Estimated by a model fitted to DFT

[ML-predicted r²SCAN+rVV10] Fm-3m ScAs(100) on P6/mmm LaZn5(10-10): separation work = 1.54 J/m^2